compound & symmetry & theory & result \\
\hline
ScWAs$_3$(11$\bar{1}$) & Cm & ML-r²SCAN & surface formation energy 0.8 J m⁻² \\
amorphous aluminum silicon lanthanum oxynitride (Si/(Al+Si+La) = 0.3, La/(Al+Si+La) = 0.18, N/(N+O) = 0.34) & - & an ML model of a learned potential & mass per unit volume 3.7 g/cm^3 \\